ML estimates for known or invented materials.

Within ML-r2SCAN+rVV10, cubic CaS(100) grown on fcc Au(100), coincidence cell 2 (remark: this method failed a lab check) is found to have an interfacial work of separation of 1.0 J m-2. cubic CdTe(110) grown on TiSi<sub>2</sub>(010) (Fddd) was studied in ML-r2SCAN+rVV10 (remark: this method failed a lab check), where its interfacial work of separation equals 1.1 J m-2. fcc Th(111) grown on fcc Au(111) was studied in ML-r2SCAN+rVV10 (remark: this method failed a lab check), where its interfacial work of separation equals 3.3 J m-2. Pm-3m TiRe(110) on P42/mnm CrO2(110) was studied in ML-r2SCAN+rVV10 (remark: this method failed a lab check), where its interfacial work of separation equals 4.4 J m-2. orthorhombic AlInN<sub>2</sub>(010) [wurtzite (10-10)] grown on cubic TiC(100) was studied in ML-r2SCAN+rVV10 (remark: this method failed a lab check), where its interfacial work of separation equals 1.8 J m-2. cubic TmAu(111) grown on fcc Co(111) was studied in ML-r2SCAN+rVV10 (remark: this method failed a lab check), where its interfacial work of separation equals 3.0 J m-2. hexagonal Al<sub>5</sub>C<sub>3</sub>N(0001) grown on tetragonal Ga<sub>2</sub>AsP(100) [zincblende (110)] was studied in ML-r2SCAN+rVV10 (remark: this method failed a lab check), where its interfacial work of separation equals 0.5 J m-2. Within ML-r2SCAN+rVV10, orthorhombic Nb<sub>2</sub>C(201) grown on β-Ta<sub>2</sub>N(0001) (remark: this method failed a lab check) is found to have an interfacial work of separation of 5.1 J m-2.